Neural-network predictions for materials that may not exist (not calculations).

Compound & Space group & Functional & Work function [eV] \\
\hline
Zr$_{2}$Ta$_{2}$C$_{3}$(20$\bar{1}$) surface & C2/m & ML-DFT-r2SCAN & 3.51 \\